ML estimates for known or invented materials.

Q: What does ML-r2SCAN give for CrKOPbRbSe$_4$ in No. 11?
A: The energy of formation is -1.08 eV/atom.

Task: estimate the ML-r2SCAN+U and HSE06 result for H$_3$NiO$_7$TbTe in No. 62.
Answer: static permittivity 9.3

Task: estimate the ML-HSE06+SOC result for a Mg$_{0.875}$Cd$_{0.125}$S/InP heterostructure (substrate: AlAs$_{0.75}$P$_{0.25}$(001)) (remark: this method failed a lab check).
Answer: electron barrier from the first layer into the second -0.57 eV

Q: What does ML-r2SCAN+rVV10 give for amorphous In$_{13}$Sn$_3$As$_{12}$Se$_{72}$ (remark: a learned potential made the glass)?
A: The Young's modulus is 19.6 GPa.

Q: What does ML-r2SCAN give for As$_2$K$_2$Sn in No. 72?
A: The bulk modulus is 20.0 GPa.

Q: What does ML-r2SCAN give for Nb14GaSiPt4W2 in Cm?
A: The bulk modulus is 217 GPa.

Q: What does ML-r2SCAN+rVV10 give for As$_2$Ba$_6$Cl$_3$Rh in No. 12?
A: The energy of formation is -1.79 eV/atom.

Q: What does ML-r2SCAN give for Ag$_2$AlCr$_2$S$_6$ in No. 12?
A: The estimated band gap is 0.00 eV.

Q: What does ML-r2SCAN give for the Hf$_3$Sb–a-HfSiO$_4$ interface (remark: a learned potential made the glass; this method failed a lab check)?
A: The effective work function is 3.92 eV.

Task: estimate the ML-r2SCAN result for Hg$_2$OS(11$\bar{2}$0) surface in No. 156 (from the bulk band edges).
Answer: ionization energy 5.59 eV

Task: estimate the ML-r2SCAN result for Ni$_2$Ru$_2$SiV$_2$Zr$_4$ in No. 35.
Answer: plasma frequency 2.08 eV

Task: estimate the ML-r2SCAN+rVV10 result for amorphous 36.1B$_2$O$_3$·39.5GeO$_2$·24.5SiO$_2$ (remark: a learned potential made the glass).
Answer: density 2.52 g/cm³

Task: estimate the ML-r2SCAN+rVV10 result for amorphous Ge16Si14As7Te63 (remark: a learned potential made the glass).
Answer: density 4.93 g/cm³

Task: estimate the ML-BEEF-vdW, on RPBE's structures result for FeMo$_3$Ru$_4$Si$_{12}$Sn$_4$(10$\bar{1}$0) surface in No. 187.
Answer: adsorption energy of O by BEEF-vdW -0.92 eV

Task: estimate the ML-r2SCAN result for As$_4$Ba$_4$CdO$_2$Zn$_3$(103) surface in No. 122.
Answer: surface energy 0.65 J/m2

Task: estimate the ML-r2SCAN with HSE06 band edges result for N on S's site in CaBi2ZrS6 in P21/c (remark: further charges may be stable).
Answer: transition level above valence band (0/-1) 0.17 eV